formula & symmetry & method & result \\
\hline
Al7O10 & C2/m & ML-HSE06, on the structure from r2SCAN & electronic part of the relative permittivity (εel) 2.91 \\
InGa4Al5P8As2 & P2 & ML-r2SCANh & estimated band gap 2.28 eV \\